According to ML-r²SCAN, BaLuSi₂ (001) [P2₁/m] has a γ_surf of 0.55 J/m².

At the ML-r²SCAN+rVV10 level, monolayer PtSe2 on In(001) shows a rigid work of separation of 0.51 J/m².

At the ML-r²SCAN+rVV10 with HSE06 band edges level, a F-on-S substitution (FS) in Ga₃Al₂P₃S₃ [Pmm2] (at the allowed chemical potentials that minimize its formation energy) (remark: further charges may be stable) shows a defect formation energy E^f for a mid-gap Fermi level of 1.18 eV.

According to ML-r²SCAN+rVV10, K₂CaSn₆Se₁₀ [C2/c] (remark: without LO-TO splitting) has a highest Γ-point phonon frequency of 222 cm-1.

At the ML-RPBE level, Li₂AgBi (111) [F4̄3m] shows a C adsorption energy (RPBE) of 4.44 eV.

According to ML-r²SCAN+rVV10, the Zn(0001)/monolayer ZrS₃ contact has a rigid work of separation of 0.42 J/m².

According to ML-r²SCAN, SrB₂O₂(OH)₄ [C2/c] has an effective mass of electrons of 0.53 m₀.

At the ML-r²SCAN+rVV10 level, amorphous Hf₀.₆Si₀.₂Ba₀.₁₅Al₀.₀₅O₁.₈₂ (remark: a learned potential made the glass) shows a formation energy relative to the pure elements of -3.51 eV atom⁻¹.

According to ML-r²SCAN+rVV10, BaC₂O₂N₄·3H₂O [P2₁/c] has a formation energy per atom of -1.00 eV atom⁻¹.

According to ML-r²SCANh, LiLa(CO3)2 [C2/c] has a formation energy per atom of -2.36 eV atom⁻¹.

According to ML-r²SCAN+rVV10, amorphous Al55Nb30Si15 oxide (remark: a learned potential made the glass) has a formation energy relative to the pure elements of -3.04 eV atom⁻¹.

At the ML-HSE06 level, Sb₃NS₆ (010) [Pmc2₁] (from the bulk band edges) shows an E_vac − E_VBM of 6.59 eV.

At the ML-r²SCAN+rVV10 level, a neutral In vacancy in Bi7InS12 [Pm] (In-rich) shows an E_f of 3.62 eV.

At the ML-r²SCAN+rVV10 level, amorphous Ga₀.₃₇Ti₀.₃₄In₀.₂₉O₁.₆₇ (remark: a learned potential made the glass) shows a formation energy relative to the pure elements of -2.44 eV atom⁻¹.

At the ML-HSE06 level, Rb₂Ni₂PtSe₄ [Fmmm] shows an estimated band-gap energy of 1.79 eV.

At the ML-r²SCAN level, Ag₂NiAs₂ [P6₃/mmc] shows a formation energy per atom of 0.01 eV atom⁻¹.